Values estimated by a neural network for materials that may not exist (not calculations).

Crystal & Symmetry & Method & Result \\
\hline
In$_3$AsSe$_3$ & Cm, monoclinic & ML-r²SCAN+rVV10 shifted to the HSE06 gap & ideal solar cell efficiency η (thickness L = 0.5 μm, direct absorption) 21.7 % \\
Hf$_3$Nb$_4$Zn$_{12}$Cr$_6$W$_3$ & Cm, monoclinic & ML-DFT (r2SCAN) & ħω of the lowest plasmon 17.6 eV \\
Y$_2$ZrS$_5$ & C2/c, monoclinic & ML-r²SCAN shifted to the HSE06 gap & E$_{onset}$ (direct absorption, α = 1/μm) 2.47 eV \\
La$_5$MgIn$_6$ & Immm, orthorhombic & ML-DFT (r2SCAN) & Poisson's coefficient ν 0.310 \\